amorphous Si60Ta40 oxynitride with 12% N was studied in ML-HSE06 (remark: a learned potential made the glass), where its predicted band gap including tail states equals 3.92 eV.
InHg2CuTe4 (111) [Pmn21, orthorhombic] was studied in ML-r²SCAN, where its γ_surf equals 0.24 J/m².
Within ML-r2SCAN+rVV10, an Ag (111) contact to 1L MoTe2 is found to have an unrelaxed separation energy per unit area of 0.78 J/m².
Within ML-HSE06, Ce4CaSr3O12 [Im-3m, cubic] is found to have a predicted electronic band gap of 4.18 eV.
Within ML-r²SCAN, Ir5La8Sr [C2/m, monoclinic] is found to have a shear modulus μ of 14.5 GPa.
Within ML-r²SCAN, SrKBAs2O8 [Cc, monoclinic] (remark: without LO-TO splitting) is found to have a highest Γ-point phonon frequency of 1090 cm-1.
Within ML-r2SCAN+rVV10, amorphous Ge24S54Te22 (remark: a learned potential made the glass) is found to have a tensile modulus of 15.4 GPa.
Hg0.125Mg0.875S/GaSb on GaSb(001) was studied in ML-HSE06 + SOC (remark: this method failed a lab check), where its band offset CBM(second layer) − CBM(first layer) equals 0.13 eV.
Within ML-r²SCAN, AgMg2Gd (111) [Fm-3m, cubic] is found to have a γ_surf of 1.00 J/m².
Within ML-r2SCAN+rVV10, SnTiO2F4 [P-1, triclinic] is found to have a formation energy per atom of -3.00 eV per atom.
glassy lanthanum zirconium aluminum oxide (Zr/(La+Zr+Al) = 0.31, Al/(La+Zr+Al) = 0.26) was studied in ML-r²SCAN (remark: a learned potential made the glass), where its DC dielectric constant equals 20.8.
Within ML-r²SCAN, crystalline NbTc deposited on Al2O3, with 2 interfacial O atoms per nm² (remark: a learned potential made the glass) is found to have an unrelaxed interfacial separation energy per unit area of 2.40 J/m².